Estimates from a network trained on simulations for known or invented materials:

ML-r²SCAN+rVV10 run on AgCd2BTe4 in I-42m, at 300 K finished: isotopically pure lattice thermal conductivity = 1.67 W/(m K)
ML-r2SCAN run on tetragonal GeBi2O4 in No. 135 finished: mean lattice thermal conductivity with one isotope of each element at 300 K by the Boltzmann equation in r2SCAN = 2.10 W/(m K)
ML-r²SCAN+rVV10 run on cubic BeMg3S4 in No. 215 finished: mean lattice thermal conductivity with one isotope of each element at 300 K by the Boltzmann equation in r2SCAN = 23.0 W/(m K)
ML-r²SCAN+rVV10 run on MgCaTe2 in Pmn21, at 300 K finished: isotopically pure lattice thermal conductivity = 4.2 W/(m K)